Machine-learning estimates, not calculations

Pm-3m RuAl(110) on P63/mmc Co(0001) was studied in ML-predicted r2SCAN+rVV10, where its ideal work of separation equals 4.13 J m⁻². Within ML-predicted r2SCAN+rVV10, ScGe(010) with a Cr3C2(001) overlayer is found to have an ideal work of separation of 3.2 J m⁻².